formula & symmetry & method & static dielectric constant κ \\
\hline
LiOsF6 & R-3 & ML-DFT (r2SCAN) & 5.3 \\